{"compound": "BaFO₂Y", "space_group": "P4/mmm, #123", "method": "ML-r²SCAN+rVV10", "conduction-band effective mass [mₑ]": 0.55}
{"compound": "CuS₄ScSi", "space_group": "I-4, #82", "method": "ML-r²SCAN+rVV10", "conduction-band effective mass [mₑ]": 1.84}